V₂Fe₃Ir₄ in C2/m, monoclinic
functional: ML-DFT (r2SCAN)
plasma frequency: 3.6 eV

Nd₂Ga₃Ge₄ in Cmce, orthorhombic
functional: ML-DFT (r2SCAN)
plasma frequency: 3.8 eV

Er₃Ag₇P₄ in C2/m, monoclinic
functional: ML-DFT (r2SCAN)
plasma frequency: 2.3 eV

SrCuGaAl₂ in I4mm, tetragonal
functional: ML-DFT (r2SCAN)
plasma frequency: 5.6 eV

CaTaOs₂Al in I4̄m2, tetragonal
functional: ML-DFT (r2SCAN)
plasma frequency: 3.1 eV

Zr₄BiSbIr in P4̄, tetragonal
functional: ML-DFT (r2SCAN)
plasma frequency: 2.2 eV

Sc₉MoPd₆N₂ in P6̄m2, hexagonal
functional: ML-DFT (r2SCAN)
plasma frequency: 2.7 eV

NaPd₆Zn₂ in P4₂/mnm, tetragonal
functional: ML-DFT (r2SCAN)
plasma frequency: 4.1 eV

Y9AlAgSe7 in I-4m2
functional: ML-r²SCAN+rVV10
plasma frequency: 2.8 eV

V₃PtC in Cmcm, orthorhombic
functional: ML-DFT (r2SCAN)
plasma frequency: 2.6 eV

Y₃RuFe₂Al₂Sc in R3̄m, rhombohedral
functional: ML-DFT (r2SCAN)
plasma frequency: 2.0 eV

PrIr₄Ga in P6/mmm, hexagonal
functional: ML-DFT (r2SCAN)
plasma frequency: 3.4 eV

K4InNp3S8 in R-3m
functional: ML-r²SCAN+rVV10
plasma frequency: 0.7 eV

DyCu₃Ga₂ in P6/mmm, hexagonal
functional: ML-DFT (r2SCAN)
plasma frequency: 5.4 eV

Mg₂NiIrAs₂ in Ibam, orthorhombic
functional: ML-DFT (r2SCAN)
plasma frequency: 2.9 eV

VCoIrZn in F4̄3m, cubic
functional: ML-DFT (r2SCAN)
plasma frequency: 2.7 eV

Mn₆Zn₃In₉Co₂Pd₈ in C2/m, monoclinic
functional: ML-DFT (r2SCAN)
plasma frequency: 4.1 eV

SrTiMo₂Os₆Ru in Cm, monoclinic
functional: ML-DFT (r2SCAN)
plasma frequency: 3.2 eV

La2As3 in Immm
functional: ML-DFT (r2SCAN)
plasma frequency: 3.6 eV

Cr₆Ga₅Sn₂Pd₂₇ in Pmmm, orthorhombic
functional: ML-DFT (r2SCAN)
plasma frequency: 2.4 eV

MgCo2NiC in P4/mmm
functional: ML-DFT (r2SCAN)
plasma frequency: 1.6 eV

Cr₃AsAt₂ in Immm, orthorhombic
functional: ML-r²SCAN, from the Fermi surface
mean plasma frequency: 2.5 eV

TiCo3B4 in Pmm2
functional: ML-DFT (r2SCAN)
plasma energy in r2SCAN: 2.6 eV

ThSc₂Pd in Cmcm, orthorhombic
functional: ML-DFT (r2SCAN)
plasma frequency: 2.6 eV

MgTi₂Zn₅Ga₁₄ in I4₁/amd, tetragonal
functional: ML-DFT (r2SCAN)
plasma frequency: 4.0 eV

U2Sb3N in P4/nmm
functional: ML-DFT (r2SCAN)
plasma frequency: 2.8 eV

Hf₉C₆Sb₂ in C2/m, monoclinic
functional: ML-DFT (r2SCAN)
plasma frequency: 3.0 eV

SiCu4Zn in F-43m
functional: ML-DFT (r2SCAN)
plasma frequency: 5.9 eV

LiPd₄Au₄ in I4/mmm, tetragonal
functional: ML-DFT (r2SCAN)
plasma frequency: 5.6 eV

Zr3N2S in P63/mmc
functional: ML-DFT (r2SCAN)
plasma frequency: 3.3 eV

NiPd5Cu2 in C2/m
functional: ML-DFT (r2SCAN)
plasma frequency: 4.6 eV

ScNb3Mo2W2C7 in P42/mnm
functional: ML-DFT (r2SCAN)
plasma frequency: 3.1 eV